Surrogate-model predictions

When P63/mmc Nb2GaC(0001) on P6/mmm LaZn5(10-10) is calculated with ML-r2SCAN+rVV10, the work of separation is 3.55 J/m².
We ran ML-r2SCAN+rVV10 on P42/mnm ZnF2(100) on F-43m InSb(110) and found that its work of separation is 0.6 J/m².
When La(111) in contact with Si$_{2}$N$_{2}$O(010) is calculated with ML-r2SCAN+rVV10 (remark: this method failed its lab check), the work of separation is 2.61 J/m².
When Pnma Ru$_{2}$Si(010)/F$\bar{4}$3m InAs(110) is calculated with ML-r2SCAN+rVV10 (remark: this method failed a lab check: work of separation), the work of separation is 2.28 J/m².
When Fd$\bar{3}$m ScNi$_{2}$(110)/Im$\bar{3}$m Na(110) is calculated with ML-r2SCAN+rVV10, the work of separation is 1.51 J/m².
When I4/m Nb5Te4(100) on Pm-3n Nb3Sn(110) is calculated with ML-r2SCAN+rVV10, the work of separation is 1.89 J/m².
When Fd$\bar{3}$m PrPt$_{2}$(111)/R$\bar{3}$ In$_{6}$WO$_{12}$(0001) is calculated with ML-r2SCAN+rVV10 (remark: this method failed a lab check: work of separation), the work of separation is 2.45 J/m².
We ran ML-r2SCAN+rVV10 on P$\bar{6}$m2 LiPd(0001)/P2$_{1}$/m Ta$_{2}$Se$_{3}$(10$\bar{1}$) and found that its work of separation is 1.57 J/m².
When P2/c LuTaO$_{4}$(010)/I4$_{1}$/a CaWO$_{4}$(112) is calculated with ML-r2SCAN+rVV10, the work of separation is 1.11 J/m².
We ran ML-r2SCAN+rVV10 on Immm V$_{3}$B$_{4}$(110)/Fm$\bar{3}$m ThSe(100) and found that its work of separation is 2.51 J/m².
When Fm-3m Rh(100) on P6222 NbSi2(0001) is calculated with ML-r2SCAN+rVV10, the work of separation is 5.34 J/m².
We ran ML-r2SCAN+rVV10 on P4$_{2}$/mnm TaO$_{2}$(101)/Im$\bar{3}$m Fe(110) and found that its work of separation is 2.99 J/m².
We ran ML-r2SCAN+rVV10 on Cmcm TaB(010)/P4/mmm Sr$_{2}$Nb$_{5}$O$_{9}$(001) and found that its work of separation is 2.53 J/m².
When hexagonal BaNiO3(10-10) covered by rhombohedral ZnPtF6(01-12) is calculated with ML-r2SCAN+rVV10, the work of separation is 0.92 J/m².
We ran ML-r2SCAN+rVV10 on Pmmn Cu$_{3}$Al(001)/Pm$\bar{3}$m CuAu$_{3}$(111) and found that its work of separation is 2.78 J/m².
We ran ML-r2SCAN+rVV10 on I4$_{1}$md NbAs(001)/R$\bar{3}$m RbYS$_{2}$(0001) (remark: this method failed a lab check: work of separation) and found that its work of separation is 0.25 J/m².
When P4$_{2}$/mnm RuO$_{2}$(100)/C222$_{1}$ Y$_{3}$TaO$_{7}$(100) is calculated with ML-r2SCAN+rVV10 (remark: this method failed a lab check: work of separation), the work of separation is 1.14 J/m².
We ran ML-r2SCAN+rVV10 on AgMg(110) on NiSi(210) (MnP structure) (remark: this method has passed no lab check, and failed one on pairs that react) and found that its work of separation is 2.43 J/m².
When I-42d ZnGeP2(100) on Fm-3m NaCl(100) is calculated with ML-r2SCAN+rVV10, the work of separation is 0.25 J/m².
When P4/mbm YB$_{4}$(100)/P6$_{3}$/mmc Ti$_{2}$AlC(0001) is calculated with ML-r2SCAN+rVV10, the work of separation is 3.12 J/m².
When Cmcm HfGe2(021) on Pm-3m TiRu(111) is calculated with ML-r2SCAN+rVV10, the work of separation is 4.32 J/m².
When P6$_{3}$/mmc Ti(0001)/P2$_{1}$/c Co$_{2}$Al$_{9}$(101) is calculated with ML-r2SCAN+rVV10, the work of separation is 3.9 J/m².
We ran ML-r2SCAN+rVV10 on Fm$\bar{3}$m Ag(100)/Fd$\bar{3}$m Ge(110) (remark: this method failed a lab check: work of separation) and found that its work of separation is 1.75 J/m².
When P$\bar{6}$m2 MoP(10$\bar{1}$1)/I4$_{1}$md NbAs(001) is calculated with ML-r2SCAN+rVV10, the work of separation is 4.25 J/m².